Surrogate-model predictions

crystal  theory  remark  work of separation [J/m²]
TaN(11-20) [P-6m2] on hexagonal Hf<sub>5</sub>Si<sub>3</sub>(0001)  surrogate r2SCAN+rVV10  -  3.9
cubic Fe(110) on rhombohedral RbTmS<sub>2</sub>(10-14)  surrogate r2SCAN+rVV10  this method failed a lab check: work of separation  1.64
fcc Au(110) on tetragonal ZrSiSe(001)  surrogate r2SCAN+rVV10  -  0.84
trigonal Ta<sub>2</sub>C(0001) on γ′-Cu<sub>3</sub>Al(001)  surrogate r2SCAN+rVV10  -  4.23